Within ML-DFT-r2SCAN, YSc$_4$As$_5$ (space group Immm, #71) is found to have a predicted electronic band gap of 0.0 eV. Within ML-DFT-r2SCAN, In$_4$Co$_6$Ge$_7$F (space group C2/m, #12) is found to have a predicted electronic band gap of 0.0 eV. K$_5$AtCl$_4$ (space group I4/m, #87) was studied in ML-r²SCAN+rVV10, where its predicted electronic band gap equals 4.2 eV. BiSb$_3$Te$_3$S$_3$ (space group Cm, #8) was studied in ML-r²SCAN+rVV10, where its predicted electronic band gap equals 0.5 eV. Within ML-DFT-r2SCAN, UMnVO (space group Pnnn, #48) is found to have a predicted electronic band gap of 0.0 eV. Within ML-r²SCAN+rVV10, NaBiSSe (space group R3m, #160) is found to have a predicted electronic band gap of 1.7 eV. V6Ta (space group R-3) was studied in ML-DFT-r2SCAN, where its predicted electronic band gap equals 0.0 eV. Within ML-r²SCAN+rVV10, Sn$_4$SiTe$_6$ (space group Cc, #9) is found to have a predicted electronic band gap of 0.6 eV. Within ML-DFT-r2SCAN, Mg$_4$Bi$_6$Se$_{13}$ (space group I$\bar{4}$3m, #217) is found to have a predicted electronic band gap of 1.5 eV. Si$_2$NiAg (space group C2/m, #12) was studied in ML-DFT-r2SCAN, where its predicted electronic band gap equals 0.0 eV. Within ML-DFT-r2SCAN, Tl6Si2O7 (space group P-3) is found to have a predicted electronic band gap of 1.9 eV. Within ML-DFT-r2SCAN, Mo$_3$Fe$_2$ (space group P4/m, #83) is found to have a predicted electronic band gap of 0.0 eV. Within ML-DFT-r2SCAN, Y$_2$Pt$_3$Al$_9$ (space group C2/c, #15) is found to have a predicted electronic band gap of 0.0 eV. Within ML-DFT-r2SCAN, LaCo$_2$Si$_2$ (space group P4/nmm, #129) is found to have a predicted electronic band gap of 0.0 eV. Within ML-DFT-r2SCAN, Cs3Ba2F7 (space group I4/mmm) is found to have a predicted electronic band gap of 6.2 eV. CsZn2(NO3)Cl2 (space group R32) was studied in ML-DFT-r2SCAN, where its predicted electronic band gap equals 3.7 eV.